Neural-network predictions for possibly hypothetical materials.

| Crystal | Symmetry | Functional | Estimated E_gap [eV] |
|---|---|---|---|
| Hg2Si3Se8 | P4/mmm | ML-hybrid DFT (HSE06) | 2.00 |
| CoTiW2S6 | P-62m | ML-hybrid DFT (HSE06) | 0.00 |
| BaSrCa2S4 | P2/m | ML-hybrid DFT (HSE06) | 3.15 |
| La2Mg17O20 | Cmcm | ML-hybrid DFT (HSE06) | 4.89 |
| Y4GaSbTe2 | P2/m | ML-hybrid DFT (HSE06) | 0.00 |
| NiGaTe | R-3m | ML-hybrid DFT (HSE06) | 0.00 |
| Bi12TeO20 | I23 | ML-hybrid DFT (HSE06) | 2.71 |
| ordered In0.0625Ga0.9375As | P3m1 | ML-hybrid DFT (HSE06) | 1.19 |
| Sr3Cd2O5 | Immm | ML-hybrid DFT (HSE06) | 2.12 |
| Ag2CoCrO4 | Pbam | ML-hybrid DFT (HSE06) | 2.48 |
| CsBr3 | R-3m | ML-HSE06+D3 | 3.13 |
| NaTaWN4 | Pmn2_1 | ML-hybrid DFT (HSE06) | 2.29 |
| BiCu2AlSe4 | I-42m | an ML model of an optimally tuned hybrid with spin-orbit coupling | 1.06 |
| C24H32N6O2S4 | P-1 | ML-hybrid DFT (HSE06) | 3.09 |
| Ca2Mg3H2Si2O8 | P2_1/c | ML-hybrid DFT (HSE06) | 6.24 |
| K2ThGe2O6 | C2/m | ML-hybrid DFT (HSE06) | 4.86 |